# Surrogate-model predictions

Sr16Ti6IrNbO32 (space group P1) | ML-r²SCAN+U | predicted band gap: 1.37 eV
Si0.66Ta0.25Sr0.09O1.381N0.436 glass | ML-HSE06 hybrid DFT (remark: a learned potential made the glass) | predicted electronic band gap taking tail states into account: 3.66 eV
film of antiperovskite K3OI(100) on monoclinic SrAl4O7(110) | ML-r²SCAN+rVV10 with HSE06 band edges | valence band offset ΔEv (positive if lower in the substrate): 2.03 eV
Ag3BiO4 (space group P-43n) | ML-r2SCAN meta-GGA | bulk modulus: 105 GPa
Tm5Ir2 (space group C2/c) | ML-r2SCAN meta-GGA | plasma frequency ωp: 1.95 eV
Ga3AlO6 (space group R-3), substitutional fluorine on the oxygen site | ML-r²SCAN with HSE06 band edges (remark: further charges may be stable) | charge-state transition level (+1/0) referenced to the VBM: 5.22 eV
HfS2 monolayer/Pt3Sn(111) interface | ML-r²SCAN+rVV10 with HSE06 band edges (remark: this method failed a lab check) | n-type Schottky barrier: 0.44 eV
Y2MgMnO6 (space group R-3) | ML-r²SCAN+U | mh*: 2.22 m₀
KAuH3 (space group F-43m) | ML-r2SCAN meta-GGA | CBM effective mass: 0.34 m₀
amorphous Al2O3–largely disordered MgRu interface | ML-r2SCAN meta-GGA (remark: a learned potential made the glass; this method failed a lab check) | effective work function: 3.65 eV
LiEr3Ag2 (space group Cmmm), Ag and Li on each other's sites, charge: 0 | ML-r2SCAN meta-GGA | energy cost of swapping two nearby atoms: -0.05 eV
Ba4AgSn (space group C2/c) | ML-r2SCAN meta-GGA | bulk modulus: 15.7 GPa
HfWZn(013) surface (space group Pnma) | ML-RPBE | C adsorption energy (RPBE): 0.88 eV
TmSc2GaO6 (space group C2) | ML-r²SCAN, without spin-orbit coupling, over all directions | CBM effective mass: 0.65 m₀
Sr10(VO4)6Te (space group P31c) | ML-r2SCAN meta-GGA | average linear thermal expansion coefficient at 300 K: 11.7 ppm/K
CaCdZn2Se4 (space group I-4) | ML-HSE06 hybrid DFT | predicted band gap: 2.38 eV
Sc12ZnPt2C4N2 (space group Cmcm) | ML-DFT (PBEsol) | predicted band gap: 0.00 eV
Pr2ZnTiO6 (space group P21/c) | ML-r2SCAN meta-GGA | electronic part of the relative permittivity (εel): 5.10
C10H10FNO3S (space group P-1) | ML-HSE06 hybrid DFT | predicted band gap: 4.23 eV
FePtPaO6 (space group Pn-3) | ML-r²SCAN+U and HSE06 | electronic part of the relative permittivity (εel): 6.26
Y3O2 (space group I4/m) | ML-r²SCAN+rVV10 | plasma frequency ωp: 2.07 eV
film of monoclinic InTaO4(11-1) on tetragonal HfO2(001), coincidence cell 2 | ML-r²SCAN+rVV10 with HSE06 band edges | valence band offset ΔEv (positive if lower in the substrate): 0.19 eV
amorphous HfO2–AuV interface | ML-r2SCAN meta-GGA (remark: a learned potential made the glass; this method failed a lab check) | effective work function: 4.13 eV
Ta6W5SnSb (space group P4mm) | ML-HSE06 hybrid DFT | predicted band gap: 0.00 eV